# Estimates from a network trained on simulations

ML-r2SCAN predicts that amorphous zirconia with a WZr metal gate (remark: a learned potential made the glass) has a work per unit area to separate the interface without relaxation of 3.81 J m-2.

ML-r2SCAN gives the (141) Pr2Mg7Ga15Co7 surface [Ibam, No. 72] a γ_surf of 1.23 J m-2.